Please note that all values here are machine-learned estimates of the indicated method's results, not actual calculations or measurements. Some random noise has been added.

Based on ML-estimated r2SCAN+rVV10, the work of separation for Ag(001) bonded to Al-terminated Ti2AlN(0001) (211 MAX structure) with 1/4 ML of S in between (remark: this method has passed no lab check, and failed one on pairs that react) is estimated at about 1.00 J/m2.
In the case of Li(110) bonded to Ta2C(0001) (anti-CdI2 structure) with S at an areal density of 7.4 nm^-2 in between (remark: not checked against measurements), the work of adhesion (energy per area to part the interface into relaxed surfaces, leaving the impurity where the energy is lower) from ML-estimated r2SCAN is about 1.1 J/m2.
The work of separation after relaxation that ML-estimated r2SCAN assigns to Os(0001) on WO3(001) (monoclinic tungsten trioxide structure) with an amount of C equivalent to 0.18 ML between them (remark: not checked against measurements) is about 0.58 J/m2.
In ML-estimated r2SCAN, the relaxed separation work (lower of the values for leaving the impurity on the film or on the substrate) associated with a layer of Rh(111) on a substrate of TiO2(110) (rutile structure) with 1/2 ML of S sandwiched between them (remark: not checked against measurements) is about 0.1 J/m2.
Method: ML-estimated r2SCAN+rVV10; property: film-substrate work of separation (including relaxation, with the impurity remaining on the surface where it is more stable); structure: the interface between Ta(110) and TiB(101) (FeB structure) containing 4.3 atoms of Cl per square nanometre (remark: this method has passed no lab check, and failed one on pairs that react); value: 3.1 J/m2.
Estimated separation energy per unit area (after relaxation, impurity kept on the side that minimizes the energy) for W(110) in contact with ZrC(001) (rock salt structure) across an interface containing an amount of O equivalent to 1 ML (remark: not checked against measurements) (ML-estimated r2SCAN): 0.8 J/m2.
Note that the ML-estimated r2SCAN relaxed work of separation (cost per unit area of detaching the film, with the impurity on the more favourable face) for Ru(0001) deposited over F at a dose of 1.0e15 cm^-2 on SrF2(111) (fluorite structure) (remark: not checked against measurements) is 0.4 J/m2.
For reference, the ML-estimated r2SCAN separation energy per unit area (after relaxation, impurity kept on the side that minimizes the energy) for an overlayer of Sn(100) on W2C(111) (ζ-Fe2N structure) with S impurities at 3.1e14 cm⁻² at the buried interface (remark: not checked against measurements) is about 0.83 J/m2.
Q: What is the ML-estimated r2SCAN relaxed separation energy per unit area for Cr(110) on VC(110) (rock salt structure) with F at a dose of 1.1e15 cm^-2 between them (remark: not checked against measurements)? A: 1.6 J/m2.
At the ML-estimated r2SCAN+rVV10 level, the work of separation for Cu(111)/VB(101) (CrB structure) with 8.9 atoms of C per square nanometre between film and substrate (remark: this method has passed no lab check, and failed one on pairs that react) is about 2.5 J/m2.
Entry for the interface between RuAl(110) and WB(112) (α-MoB structure) containing 0.75 ML of Cl (remark: this method has passed no lab check, and failed one on pairs that react): ML-estimated r2SCAN+rVV10 interfacial work of separation = 1.42 J/m2.
Density functional theory with ML-estimated r2SCAN+rVV10 puts the work of adhesion (energy per area to part the interface into relaxed surfaces, leaving the impurity where the energy is lower) for Co(0001)/ZrSiO4(100) (zircon structure) with 7.6e14 atoms/cm² of C between film and substrate (remark: this method failed a lab check: a work of adhesion's change between two substrates) at 0.70 J/m2.
Based on ML-estimated r2SCAN, the relaxed separation work (lower of the values for leaving the impurity on the film or on the substrate) for Al(001) bonded to TaSi2(0001) (C40 structure) with F at a coverage of 1 ML in between (remark: not checked against measurements) is estimated at 0.7 J/m2.
The ML-estimated r2SCAN+rVV10 number for the interfacial work of separation of the Sb(0001)/RuB2(110) (ruthenium diboride structure) interface with F at a coverage of 0.38 ML (remark: this method has passed no lab check, and failed one on pairs that react) is about 1.2 J/m2.
The ML-estimated r2SCAN+rVV10 value of the relaxed separation work for the Sb(0001)/B-terminated ZrB2(0001) (aluminium diboride structure) stack with 1.71 ML of Ti between the layers (remark: this method has passed no lab check, and failed one on pairs that react) is 3.60 J/m2.
ML-estimated r2SCAN+rVV10 | the RuAl(110)/W2C(101) (ζ-Fe2N structure) boundary decorated with Mg impurities at 8.2e14 cm⁻² (remark: this method has passed no lab check, and failed one on pairs that react) | relaxed separation work | 2.4 J/m2
